Estimated by a model fitted to DFT

Within ML-HSE06, diffusion of Be-site Ti via Be vacancies in wurtzite beryllium monoxide in P63mc, #186 (neutral charge state) is found to have a migration barrier of 2.34 eV. Ga migration by the interstitial mechanism in ZnS in F-43m (zinc-blende, charge +3) was studied in ML-r2SCAN, where its migration barrier equals 1.25 eV. Diffusion of interstitial Sb in bulk 2H-tungsten(IV) selenide in P63/mmc, #194 (1+ charge state) was studied in surrogate r2SCAN, where its migration barrier equals 1.21 eV. Diffusion of interstitial S in garnet Y3Al5O12 in Ia-3d, #230 (2- charge state) was studied in estimated HSE06, where its migration barrier equals 1.13 eV. Diffusion of interstitial Mn in diamond-cubic elemental silicon in Fd-3m, #227 (1- charge state) was studied in ML-r2SCAN, where its migration barrier equals 0.72 eV. Fe migration by the interstitial mechanism in TiO2 in P42/mnm (rutile, charge +3) was studied in ML-predicted HSE06, where its migration barrier equals 1.06 eV. Within ML-r2SCAN, diffusion of interstitial Au in polar orthorhombic hafnium(IV) oxide in Pca21, #29 (1+ charge state) is found to have a migration barrier of 1.25 eV. Within surrogate r2SCAN, diffusion of interstitial Pd in zircon-type ZrSiO4 in I41/amd, #141 (2+ charge state) is found to have a migration barrier of 0.87 eV. Within surrogate r2SCAN, diffusion of C-site Zr via C vacancies in 3C-carborundum in F-43m, #216 (1- charge state) is found to have a migration barrier of 5.31 eV. Within ML-predicted r2SCAN, diffusion of interstitial I in zinc-blende boron nitride in F-43m, #216 (1+ charge state) is found to have a migration barrier of 3.08 eV. Diffusion of interstitial As in zircon-type hafnium(IV) silicate in I41/amd, #141 (1+ charge state) was studied in ML-estimated r2SCAN, where its migration barrier equals 0.79 eV. Diffusion of interstitial Ti in wurtzite gallium mononitride in P63mc, #186 (1+ charge state) was studied in estimated r2SCAN, where its migration barrier equals 1.85 eV. B migration by the vacancy mechanism in MgO in Fm-3m (rock-salt, on Mg's site, paired with a vacancy of Mg, charge -1) was studied in ML-r2SCAN, where its migration barrier equals 2.1 eV. Within ML-r2SCAN, diffusion of interstitial Hf in zinc-blende cadmium(II) telluride in F-43m, #216 (4+ charge state) is found to have a migration barrier of 1.48 eV. Diffusion of Zn-site Mo via Zn vacancies in zinc-blende ZnTe in F-43m, #216 (2+ charge state) was studied in ML-HSE06, where its migration barrier equals 1.78 eV. Within surrogate r2SCAN, diffusion of interstitial Se in orthorhombic disilicon dinitride oxide in Cmc21, #36 (1+ charge state) is found to have a migration barrier of 0.65 eV. Within ML-estimated r2SCAN, Ga migration by the interstitial mechanism in GeO2 in P42/mnm (rutile, charge +3) is found to have a migration barrier of 0.31 eV. Diffusion of interstitial Fe in corundum aluminum(III) oxide in R-3c, #167 (neutral charge state) was studied in surrogate r2SCAN, where its migration barrier equals 2.08 eV. F migration by the interstitial mechanism in InGaAs2 in P-4m2 (ordered zinc-blende, charge +1) was studied in surrogate HSE06, where its migration barrier equals 1.35 eV. Within estimated HSE06, diffusion of interstitial Ni in wurtzite zinc monoxide in P63mc, #186 (1+ charge state) is found to have a migration barrier of 0.42 eV. O migration by the vacancy mechanism in AlAs in F-43m (zinc-blende, on As's site, paired with a vacancy of As, charge +2) was studied in ML-HSE06, where its migration barrier equals 2.49 eV. Within ML-r2SCAN, diffusion of interstitial Ga in orthorhombic yttrium(III) fluoride in Pnma, #62 (1+ charge state) is found to have a migration barrier of 0.92 eV. Diffusion of interstitial Ni in diamond-cubic germanium in Fd-3m, #227 (2+ charge state) was studied in ML-HSE06, where its migration barrier equals 0.52 eV. Diffusion of interstitial S in fluorite-type calcium difluoride in Fm-3m, #225 (neutral charge state) was studied in ML-predicted HSE06, where its migration barrier equals 0.72 eV.